compound, space group, system, functional, remark, transition level above valence band (0/-1) [eV]
HfSe3, P21/m, N on Se's site, ML-r2SCAN+rVV10 with HSE06 band edges, further charges may be stable, 0.4
Ag₃PSe₄, "Pmn2₁, No. 31", substitutional N impurity at the Se site (N_Se), ML-r2SCAN with HSE06 band edges, further charges may be stable, 0.1
Ba3(BO3)P, P63/mmc, N on O's site, ML-DD-RSH-CAM, further charges may be stable, 0.9
AlICl6, P21, O on Cl's site, ML-DD-RSH-CAM, further charges may be stable, 2.8
MgO₃Ta, "Pbcn, No. 60", substitutional F impurity at the O site (F_O), ML-r2SCAN with HSE06 band edges, further charges may be stable, 1.6
BaF₆Pb₂, "I4/mmm, No. 139", substitutional Li impurity at the Pb site (Li_Pb), ML-DD-RSH-CAM, further charges may be stable, 2.2
WSe2, P63/mmc, Cl on Se's site, ML-r2SCAN+rVV10 with HSE06 band edges, further charges may be stable, 1.5
As2S3, P21/c, W on As's site, ML-DFT-HSE06, further charges may be stable, 2.1
HfSb₂Zn, "I4̄2d, No. 122", substitutional Fe impurity at the Hf site (Fe_Hf), ML-DFT-HSE06, further charges may be stable, 0.1
Al₂Li₁₀O₇Te, "Pbca, No. 61", vacancy on the O sublattice (V_O), ML-DD-RSH-CAM, further charges may be stable, 5.6
O₆Sc₃Y, "Ia3̄, No. 206", substitutional Al impurity at the Y site (Al_Y), ML-r2SCAN with HSE06 band edges, further charges may be stable, 5.1
H₅NO₇S₂, "P2₁/c, No. 14", substitutional Cl impurity at the O site (Cl_O), ML-r2SCAN+rVV10 with HSE06 band edges, further charges may be stable, 3.9